Formula	Symmetry	System	Method	Remark	Result
a-Ni86B14	-	-	ML-r2SCAN	a learned potential made the glass	formation energy 0.02 eV atom⁻¹
RaSi7P10	P1	Vac(P)	ML-HSE06	further charges may be stable	donor level (+/0) above Ev 0.93 eV
Al0.875In0.125As/Al0.5625Ga0.4375As0.4375Sb0.5625 interface on GaAs(001)	-	-	ML-HSE06+SOC	this method failed a lab check	CBM of Al0.5625Ga0.4375As0.4375Sb0.5625 relative to In0.125Al0.875As 0.08 eV
W7Ni6	R-3m	-	ML-r2SCAN	-	modulus of rigidity (G) 144 GPa
CaNb2O6	Pnma	Ca and Nb on each other's sites, charge: 0	ML-r2SCAN+U	-	defect formation energy E_form of a closely spaced antisite pair 3.06 eV
CdMnS2	P3m1	-	ML-r2SCAN	-	bulk modulus B0 61 GPa
CaPdSi3	I4mm	-	ML-r2SCAN	-	formation energy from the elements -0.52 eV atom⁻¹
Ba3Sc4O9	R-3m	Y(Ba)	ML-DD-RSH-CAM	further charges may be stable	donor level (+/0) above Ev 5.17 eV